These calculated values have been blurred a little, so none is exact

formula, symmetry, system, method, remark, result
monoclinic ZrO2, -, Ca in place of one Zr atom paired with Ge replacing a Zr atom, approximate HSE06, -, transition level above valence band (-2/-4) 4.49 eV
hafnon (HfSiO4), -, P on Si's site next to interstitial H, approximate HSE06, -, transition level above valence band (0/-2) 6.3 eV
α-Al2O3, R-3c, substitutional F on the O sublattice next to N on the O site, approximate HSE06, -, 0/-2 ionization level above the VBM 7.85 eV
diamond cubic Si, Fd-3m, "interstitial vanadium (V, which isn't a vacancy)", approximate HSE06, -, transition level above valence band (+1/0) 0.76 eV
4H-SiC, P63mc, "vanadium (V, which isn't a vacancy) on Si's site next to interstitial F", approximate HSE06, -, acceptor level (0/−) above Ev 1.39 eV
quartz (SiO2), P3221, B on Si's site next to Hf on Si's site, approximate HSE06, -, transition level above valence band (0/-1) 2.3 eV
monoclinic HfO2, P21/c, substitutional Si on the Hf sublattice paired with Si at a Hf site, approximate HSE06, some electrons of Si_Hf–Si_Hf(-4) may be the host's own; Si_Hf–Si_Hf(-4) may not be converged, "-2/-4 level, VBM-referenced 4.98 eV"
wurtzite GaN, -, Sn_Ga-V_Ga complex, approximate HSE06, -, transition level above valence band (+1/0) 0.88 eV
wurtzite AlN, -, nearest-neighbor pair of a N interstitial and substitutional B on the Al sublattice, approximate HSE06, -, transition level above valence band (+3/+2) -0.05 eV
"Hf0.5Zr0.5O2 in hafnia's polar orthorhombic form, with Hf and Zr in alternate (001) planes", -, substitutional lanthanum on the zirconium sublattice next to a hydrogen interstitial, approximate HSE06, the host may rearrange around La_Zr–H_i(+2), thermodynamic +2/+1 level above the valence band 0.31 eV
α-quartz GeO2, P3121, substitutional yttrium on the germanium sublattice next to yttrium replacing a germanium atom, approximate HSE06, Y_Ge–Y_Ge(-2) has rearranged away from the named sites, ε(0/-2) − E_V 3.01 eV
zinc-blende GaAs, F-43m, nearest-neighbor pair of indium on the gallium site and gallium on the arsenic site, approximate HSE06, -, ε(-1/-2) referenced to the valence band edge 0.91 eV